Approximate values: calculated results with some random noise added.

The approximate HSE06+SOC valence band step from the second layer to the first layer for the GaAs/Ge0.96875Si0.03125 heterojunction on a (110) Ge substrate is -0.42 eV.
At the approximate HSE level, the energy of the highest saddle point for an impurity jump for the nitrogen–vacancy pair moving on the oxygen sublattice in Al2O3 (C2/m, monoclinic, θ-phase, 1+ charge state) is about 2.5 eV.
Estimated n-SBH for a NbZn3 contact to ZnO(0001) (remark: this method failed its lab check) (approximate r2SCAN with HSE06 band edges): 0.2 eV.
In this work, the three-dimensional migration energy for iron interstitial migration in O3Y2 (Ia-3, cubic, bixbyite, neutral charge state, unpaired electrons: 2) at the approximate r²SCAN level is 0.65 eV.
The entry for the N_O-Si_Y associate in cubic O3Y2 records the approximate HSE E_bind for neutral pair from neutral constituents (energy cost of separating the pair) as 3.1 eV.
